Predictions of a model fitted to DFT for known or invented materials (not calculations)

## melt-quenched amorphous Si₃₁Te₃₉Se₃₀
ML-r2SCAN with HSE06's shift results
remark: a learned potential made the glass; this method failed a lab check
predicted band gap energy by the Tauc method: 1.48 eV

## molybdenum trichloride oxide (P1, no. 1)
ML-r2SCAN meta-GGA results
m_h*: 11.5 m_e